Predictions of a model fitted to DFT for possibly hypothetical materials:

Zn(0001) on KBr(110) (rock salt structure)
functional: ML-r²SCAN+rVV10 with HSE06 band edges
φ_Bn: 2.5 eV

K2NiF4-structured Sr2TiO4(001)/Pt(111) interface
functional: ML-r²SCAN+rVV10 with HSE06 band edges
φ_Bn: 1.4 eV